{"compound": "PtSi(100) [Pnma] with a PdAs2(110) [Pa-3] overlayer", "method": "ML-r²SCAN+rVV10", "remark": "this method failed a lab check", "W_sep [J/m²]": 2.16}